{"formula": "amorphous SiO2/HfO2 with an oxide layer of 50% Be and 50% Pa, at 3.6×10¹⁴ cations/cm²", "xc": "ML-r2SCAN", "remark": "a learned potential made the glass; this method failed a lab check; the HfO2 is largely crystalline", "threshold voltage shift [V]": -0.06}
{"formula": "a-SiO₂/a-HfO₂ (oxide layer: 75% Cs + 25% Ga)", "xc": "ML-r2SCAN", "remark": "a learned potential made the glass; this method failed a lab check; the HfO2 is largely crystalline", "threshold voltage shift [V]": -1.75}